Estimated by a model fitted to DFT

| Formula | Method | Remark | Work of separation [J/m²] |
|---|---|---|---|
| trigonal CaMg<sub>2</sub>Sb<sub>2</sub> (0001) with a bcc W (110) overlayer | ML-predicted r2SCAN+rVV10 | this method failed a lab check: work of separation | 1.88 |
| Fm-3m Yb(100) on Im-3m W(111) | ML-predicted r2SCAN+rVV10 | - | 2.75 |
| L10 MnPt (001) with a tetragonal ZrSiSe (001) overlayer | ML-predicted r2SCAN+rVV10 | - | 1.56 |
| tetragonal CuInS<sub>2</sub> (103) with a tetragonal TiAl<sub>3</sub> (112) overlayer | ML-predicted r2SCAN+rVV10 | this method failed a lab check: work of separation | 1.72 |
| orthorhombic RuP<sub>2</sub> (101) with a tetragonal Mo<sub>3</sub>B<sub>2</sub> (201) overlayer | ML-predicted r2SCAN+rVV10 | this method failed a lab check: work of separation | 3.58 |
| tetragonal CuGaSe<sub>2</sub> (101) with a monoclinic Ga<sub>2</sub>O<sub>3</sub> (100) overlayer | ML-predicted r2SCAN+rVV10 | - | 0.41 |
| cubic CdS (100) with a cubic GaAs (110) overlayer | ML-predicted r2SCAN+rVV10 | - | 1.05 |
| cubic V<sub>3</sub>Sn (111) with a bcc Na (111) overlayer | ML-predicted r2SCAN+rVV10 | - | 1.14 |
| cubic ZnSe (100) with a tetragonal AlInAs<sub>2</sub> (100) [zincblende (110)] overlayer | ML-predicted r2SCAN+rVV10 | - | 0.7 |
| YF<sub>3</sub> (111)–Ba (110) interface | ML-predicted r2SCAN+rVV10 | this method failed a lab check: a work of adhesion's change between two substrates | 0.75 |
| orthorhombic SrCaSn (100) with a hexagonal GaN (10-10) overlayer | ML-predicted r2SCAN+rVV10 | - | 1.61 |
| rhombohedral RbYS<sub>2</sub> (11-20) with a hexagonal Cd (10-10) overlayer | ML-predicted r2SCAN+rVV10 | this method failed a lab check: work of separation | 0.55 |
| Immm LiC(112) on F-43m AlAs(110) | ML-predicted r2SCAN+rVV10 | - | 1.34 |
| TaN (11-20) [P-62m] with a tetragonal PaAs<sub>2</sub> (001) overlayer | ML-predicted r2SCAN+rVV10 | - | 1.23 |
| cubic GaAs (110) with an orthorhombic Ag<sub>2</sub>GeS<sub>3</sub> (100) overlayer | ML-predicted r2SCAN+rVV10 | - | 0.35 |
| hexagonal PtSb (10-10) with a rhombohedral Ti<sub>5</sub>Al<sub>2</sub>C<sub>3</sub> (0001) overlayer | ML-predicted r2SCAN+rVV10 | - | 3.21 |